I4/mmm La2BiO2(101) on F-43m BeS(111)A, fit 2 | ML-r2SCAN+rVV10 (remark: this method failed a lab check) | work of separation: 1.4 J/m²